# Properties predicted by machine learning for possibly hypothetical materials

When the Pd (001)–TiSi (110) interface is calculated with ML-r2SCAN+rVV10 (remark: this method failed a lab check), the interfacial work of separation is 4.26 J m-2.

When the La (001)–BeAl2O4 (101) interface is calculated with ML-r2SCAN+rVV10 (remark: this method failed a lab check), the interfacial work of separation is 1.80 J m-2.

When the NiAl (110)–Sr-terminated SrSnO3 (010) interface is calculated with ML-r2SCAN+rVV10 (remark: this method failed a lab check), the interfacial work of separation is 1.01 J m-2.

We ran ML-r2SCAN+rVV10 on AgMg(110) on Co-ended CoSi(111) (FeSi structure) (remark: this method failed a lab check) and found that its interfacial work of separation is 2.38 J m-2.

When the CoAl (110)–La2SiO5 (100) interface is calculated with ML-r2SCAN+rVV10 (remark: this method failed a lab check), the interfacial work of separation is 1.06 J m-2.

When Pt(001) on WO3(−101) (monoclinic tungsten trioxide structure) is calculated with ML-r2SCAN+rVV10 (remark: this method failed a lab check), the interfacial work of separation is 0.58 J m-2.

When Na(110) on VN(001) (rock salt structure) is calculated with ML-r2SCAN+rVV10 (remark: this method failed a lab check), the interfacial work of separation is 0.88 J m-2.

When the Sn (100)–Si-terminated CoSi (111) interface is calculated with ML-r2SCAN+rVV10 (remark: this method failed a lab check), the interfacial work of separation is 1.97 J m-2.